Every entry in this file is a machine-learned estimate of what the listed functional would return, not a calculated or measured result. Some random noise has been added.

According to surrogate HSE, the pair binding energy (neutral charge states, negative if unbound) for the Si_W substitutional defect adjacent to N at a site normally held by Se in 1L-WSe2 equals 1.1 eV.
The surrogate r²SCAN data give the interfacial segregation energy for C at an interstitial site at the Ge(111) face beneath a layer of Al (remark: an idealized interface) as -2.9 eV.
For a system consisting of one Co atom adsorbed on the sheet adjacent to the P-on-Mo substitution in 1L-MoTe2 (remark: all defects neutral), the surrogate HSE pairwise binding energy is 3.1 eV.
The surrogate r²SCAN value of the dopant segregation energy (positive if the dopant prefers the semiconductor interior to every interface site) for an extra Cr atom between lattice sites at the Si(110) face beneath a layer of ScGe (remark: an idealized interface) is -2.14 eV.
